In place of calculations or measurements, all entries below give a machine-learned model's estimate of what the named method would yield. Some random noise has been added.

Turning to an overlayer of RuAl(110) on HfO2(210) (polar orthorhombic hafnia structure) with 1.1e15 H atoms per square centimetre at the buried interface (remark: this method failed a lab check: a work of adhesion's change between two substrates), the estimated r2SCAN+rVV10 work of separation amounts to 1.0 J/m².
At the estimated DFT-r2SCAN level, the work of separation (relaxed, with the impurity staying on whichever surface gives the lower energy) for the CuZn(110)/CoSi(110) (FeSi structure) stack with F at a coverage of 0.22 ML between the layers (remark: not checked against measurements) is 1.46 J/m².
Estimated r2SCAN+rVV10 separation energy per unit area (after relaxation, impurity kept on the side that minimizes the energy) for a layer of Cr(110) on a substrate of TiB(101) (FeB structure) with C at 0.17 monolayer coverage sandwiched between them (remark: this method has passed no lab check, and failed one on pairs that react): about 3.7 J/m².
Property: relaxed separation work; system: an interface holding an amount of Ti equivalent to 0.67 ML between Pt(111) and PbF2(111) (fluorite structure) (remark: this method failed a lab check: a work of adhesion's change between two substrates); estimated r2SCAN+rVV10 value: 2.47 J/m².
The estimated r2SCAN+rVV10 value of the relaxed work of separation (cost per unit area of detaching the film, with the impurity on the more favourable face) for the interface between Sb(0001) and Sr-terminated SrMoO3(001) (cubic perovskite structure) containing 1.1e15 atoms/cm² of B (remark: this method has passed no lab check, and failed one on pairs that react) is 0.79 J/m².
Estimated DFT-r2SCAN puts the work of separation after relaxation for the interface between Al(111) and HfSi2(101) (C49 structure) containing 6.7e14 atoms/cm² of F (remark: not checked against measurements) at 0.9 J/m².
The table lists the estimated r2SCAN+rVV10 relaxed work of separation (impurity left on the energetically preferred surface) for V(110) on LiTaO3(10-10) (lithium niobate structure) with 6.4 atoms of Cr per square nanometre where the two meet (remark: this method failed a lab check: a work of adhesion's change between two substrates) as 1.9 J/m².
The interfacial work of separation (both surfaces relaxed, impurity retained by the one that binds it more strongly) for the NiAl(110)/MoB(110) (α-MoB structure) interface after the addition of 7.2 O atoms per square nanometre (remark: this method has passed no lab check, and failed one on pairs that react), according to estimated r2SCAN+rVV10, is 2.0 J/m².
For RuAl(110) in contact with ScB2(10-11) (aluminium diboride structure) across an interface containing H at 0.43 monolayer coverage (remark: not checked against measurements), the work of separation at the estimated DFT-r2SCAN level of theory is 1.79 J/m².
